# Neural-network predictions for possibly hypothetical materials

[ML-r2SCAN] Si1 Ta1 Zr2 (space group P2₁/m): P-wave velocity VP = 5.23 km/s
[ML-r2SCAN] Rb1 Tl2 (space group Imma): P-wave velocity VP = 2.07 km/s
[ML-r2SCAN] Mn11 Pd29 (space group I4/m): P-wave velocity VP = 4.82 km/s
[ML-r2SCAN+rVV10] As2 Te5 (space group C2/m): P-wave velocity VP = 2.58 km/s
[ML-r2SCAN] Bi2 In8 Mo8 Rh1 Si2 (space group P6̄m2): P-wave velocity VP = 4.14 km/s
[ML-r2SCAN] Al17 Ir2 Mg7 Ni28 Ta7 (space group I4/m): P-wave velocity VP = 5.65 km/s
[ML-r2SCAN] Ga2 La1 Ni1 Rh1 (space group P4/nmm): P-wave velocity VP = 4.62 km/s
[ML-r2SCAN] Tm4Be3Al4Zn (space group Cmcm): P-wave velocity VP = 5.06 km/s